Values estimated by a neural network (not first-principles results):

formula & symmetry & functional & vibrational free energy F$_{vib}$ at T = 298 K [meV/atom] \\
\hline
monoclinic TiPdTe & P2$_{1}$/c, no. 14 & ML-r²SCAN & -33 \\
tetragonal BiAlIrO$_{6}$ & P4mm, no. 99 & ML-r²SCAN & 47 \\
tetragonal Ca$_{10}$Sc$_{5}$Sb$_{9}$S$_{3}$ & P4/mmm, no. 123 & ML-r²SCAN & -31 \\
monoclinic C$_{6}$H$_{8}$GeCl$_{2}$S$_{2}$ & P2$_{1}$/m, no. 11 & ML-r2SCAN+rVV10 & 160 \\
hexagonal Ni$_{4}$OF$_{6}$ & P6$_{3}$mc, no. 186 & ML-r²SCAN & 25 \\
tetragonal SrLa$_{2}$Pd$_{3}$S$_{4}$ & I$\bar{4}$2d, no. 122 & ML-r²SCAN & -36 \\
tetragonal ZnRe$_{2}$BIr$_{2}$ & I4$_{1}$/amd, no. 141 & ML-r²SCAN & -8 \\
cubic TiSr$_{3}$Si & Pm$\bar{3}$m, no. 221 & ML-r²SCAN & -52 \\